Formula & Symmetry & Method & Remark & Maximum zone-center phonon frequency (no LO-TO splitting) [cm⁻¹] \\
\hline
rhombohedral Ag8SeH6 & R-3, #148 & ML-DFT (r2SCAN) & without LO-TO splitting & 1368 \\
YSiF7 & P21 & ML-DFT (r2SCAN) & without LO-TO splitting & 782 \\
tetragonal SrAl4Sb2O12 & I4/m, #87 & ML-DFT (r2SCAN) & without LO-TO splitting & 837 \\
NaMgZr2F11 & P-1 & ML-DFT (r2SCAN) & without LO-TO splitting & 636 \\
monoclinic Sc4CrTeO10F & C2/m, #12 & ML-DFT (r2SCAN) & without LO-TO splitting & 793 \\
tetragonal CsCrF3 & I4/mcm, #140 & ML-r²SCAN+U & without LO-TO splitting & 487 \\
BaCdF4 & P4/mmm & ML-r²SCAN+rVV10 & without LO-TO splitting & 357 \\
triclinic MnGa(BO3)2 & P-1, #2 & ML-r²SCAN+U+rVV10 & without LO-TO splitting & 1304 \\
orthorhombic LaAsSe & Pnma, #62 & ML-DFT (r2SCAN) & without LO-TO splitting & 208 \\
YNpTe4 & R-3m & ML-r²SCANh & without LO-TO splitting & 158 \\
KSc(NO3)4 & P21/c & ML-DFT (r2SCAN) & without LO-TO splitting & 1566 \\
rhombohedral ordered YTe0.5S0.5 & R3m, #160 & ML-DFT (r2SCAN) & without LO-TO splitting & 277 \\
tetragonal ordered Zn0.2Hg0.8Se & I-4m2, #119 & ML-r²SCAN+rVV10 & without LO-TO splitting & 206 \\
trigonal Be4P2Te & P3m1, #156 & ML-r²SCAN+rVV10 & without LO-TO splitting & 629 \\
tetragonal ordered Al0.5Ga0.5Sb & I-42d, #122 & ML-r²SCAN+rVV10 & without LO-TO splitting & 325 \\
SrZrSi3O9 & P-6c2 & ML-DFT (r2SCAN) & without LO-TO splitting & 1128 \\